Estimates, from a fitted model

ML-estimated fundamental band gap [eV]:
WZrRb₄Br₁₂: 1.61
Na₅IO₆: 3.44
Mg₁.₈Al₀.₂Ge: 0.71
BaGa2SnS6: 2.88
Ni₂STiO₇: 2.76
MgTm₂S₄: 3.29
Hf₂Te₄Br₂O₁₁: 3.86
Eu₀.₇Sr₀.₃Ba₃V₄O₁₂: 1.08
GdLiCs₂F₆: 8.62
KTeGa₂BiCl₈: 2.84
Na₂Cd₃Ge₂S₈: 2.87
Cs2NaHoCl6: 7.06
CdBaGeS₄: 3.31
FeSe₀.₅S₀.₅: 0.93
Na0.9K0.1YS2O8: 7.39
Bi₁.₉₉Ag₀.₀₁Se₂.₉₉: 0.34
ordered MnTe₀.₅S₀.₅ (P6₃mc): 2.45
FeSb₂Br₂O₁₁: 2.57
Cd₂EuGeTe₅: 1.28
BiRbSeCl₂ (Cmcm): 1.48
ScBr₂: 1.73
Cd4Nb2S9: 2.00
SrY₁.₆La₀.₄Te₄: 1.45
Gd₄MoSe₄O₄: 0.78